| Compound | Space group | System | Functional | Remark | Result |
|---|---|---|---|---|---|
| ScCr₃Cu₂NiO₁₁ | P1̄ | - | ML-r²SCAN+U | - | hole mass 2.87 m_e |
| Mg₈ZnGa₆Si | Fmmm | - | ML-r²SCAN | - | plasma frequency 7.79 eV |
| La₃Mg₁₂TiN₂ | Fm3̄m | - | ML-r²SCANh | - | formation energy -0.39 eV per atom |
| film of TiGa₃ on O-terminated diamond(100) | - | - | ML-r²SCAN | - | interface energy -3.62 J/m² |
| C3H9NOSi | P21/c | - | ML-r²SCAN | - | electronic permittivity by r2SCAN 2.38 |
| Ca2MgWS6 | P21/c | (010) surface | ML-r²SCAN+rVV10 | - | ionization energy 6.12 eV |
| Na₂Cu₄S₃ | C2/m | - | ML-r²SCAN and HSE06 | - | static dielectric constant 13.7 |
| Si₀.₅₄Al₀.₂₉Y₀.₁₇O₁.₆₄N₀.₀₈₆ glass | - | - | ML-r²SCAN | a learned potential made the glass | predicted gap with tail states 4.15 eV |
| Cu₂HgO₃ | Cc | - | ML-HSEsol | - | electronic permittivity 5.94 |
| CaBiO2Br | P21/m | neutral O vacancy, O-rich | ML-r²SCAN | - | formation energy 3.97 eV |
| Sn₂GeS₃ | Pnma | - | ML-r²SCAN | - | mean lattice thermal conductivity with one isotope of each element at 300 K by the Boltzmann equation in r2SCAN 1.72 W/(m K) |
| monoclinic MnPS₃(001)/cubic BaZrO₃(110) heterostructure | - | - | ML-r²SCAN+rVV10 with HSE06 band edges | - | valence offset (film less substrate) 0.16 eV |